Surrogate-model predictions for real and hypothetical materials (not first-principles results).

Calculations on AlAgBr₄ (space group P4₁, No. 76) with ML-HSE06 hybrid DFT yield a predicted bandgap energy of 4.38 eV.